1. glassy SiO2-Sc2O3-Al2O3-B2O3 (molar ratio 47.3:18.3:17.6:16.8): ML-r²SCAN+rVV10 (remark: a learned potential made the glass) Young modulus 81 GPa
2. K5Ti3ON5 (Ima2), (101) surface: ML-DFT-r2SCAN ionization potential 2.29 eV